Surrogate-model predictions

Compound & Functional & Remark & Work of separation [J/m²] \\
\hline
hexagonal Nb$_{3}$S$_{4}$(10$\bar{1}$0)/cubic Ge(111) interface & ML-predicted r2SCAN+rVV10 & this method failed a lab check: work of separation & 1.48 \\
Ir(111) on Mo2N(100) (anti-anatase structure) & ML-predicted r2SCAN+rVV10 & this method has passed no lab check, and failed one on pairs that react & 4.23 \\
CoAl(110) on Sr-ended SrHfO3(010) (orthorhombic perovskite structure) & ML-predicted r2SCAN+rVV10 & this method failed a lab check: a work of adhesion's change between two substrates & 0.95 \\
tetragonal Ta$_{5}$Si$_{3}$(211)/cubic YbHg(110) interface & ML-predicted r2SCAN+rVV10 & - & 2.34 \\
tetragonal RuO$_{2}$(101)/orthorhombic W$_{2}$C(010) interface & ML-predicted r2SCAN+rVV10 & - & 4.03 \\
cubic Al(111)/orthorhombic Y$_{4}$C$_{5}$(010) interface & ML-predicted r2SCAN+rVV10 & - & 2.23 \\
rhombohedral PtTe(0001)/cubic MgCu$_{2}$(100) interface & ML-predicted r2SCAN+rVV10 & - & 1.34 \\
tetragonal V$_{8}$N(100)/orthorhombic BiInO$_{3}$(100) interface & ML-predicted r2SCAN+rVV10 & this method failed a lab check: work of separation & 4.1 \\
hexagonal TiB$_{2}$(0001)/hexagonal Mg(0001) interface & ML-predicted r2SCAN+rVV10 & - & 3.8 \\
trigonal CuScS$_{2}$(11$\bar{2}$0)/orthorhombic Cs$_{2}$P$_{3}$(111) interface & ML-predicted r2SCAN+rVV10 & - & 0.54 \\
Re(0001) on Ti-ended PbTiO3(100) (tetragonal perovskite structure) & ML-predicted r2SCAN+rVV10 & this method failed a lab check: a work of adhesion's change between two substrates & 2.03 \\
TiSi$_{2}$(021) [Cmcm]/cubic RuAl(111) interface & ML-predicted r2SCAN+rVV10 & - & 5.01 \\